Estimates for ideal, clean interfaces

compound & functional & remark & W$_{sep}$ [J/m^2] \\
\hline
AgMg(110) in contact with O-terminated PtCoO$_2$(0001) (delafossite structure) & ML-estimated r²SCAN+rVV10 & this method has passed no lab check, and failed one on pairs that react & 3.86 \\
P-6m2 NbN(10-10) on Pmmn Cu3Sn(001) & ML-estimated r²SCAN+rVV10 & - & 1.08 \\